Estimates, from a fitted model

ML-estimated nanoindentation hardness [gigapascals]
BaCeAu = 1.2
Ho4AlSbS9 = 3.7
Sb0.5Bi2.42Pb0.02Te1.01Se1.73S0.32 = 0.9
K23Sn9Cu12 (I-42m) = 1.1
NaSrLaSe3 = 1.6
OsMn2 = 9
W0.6Mo0.4C = 24
V19Cr19Pd9Fe19Ni34 = 2.5
Sc3AlC3 = 7.9
La2Mn3Ge5 = 4.7
Ag2.9Cu0.1As = 1.8
Mo3Y = 5.4
Zr0.8636Ce0.0455Si2 (P6/mmm) = 10
Ca0.85Yb0.15Al3Pd2 = 7.9
FeAlNi = 4.3
Al4In2O9 (Pbam) = 13
TbSnGe = 2.6
BaNa8Se5 = 1.0
Ga2.9285Ni2.0495Ge0.011Pt0.011 = 9
Cr2SiSb = 4.8
TlSbO0.04S1.96 = 0.39
Ti0.87Zr0.13B2 = 26
Mg2Au11 = 2.3
Mo2TiPtN2 = 10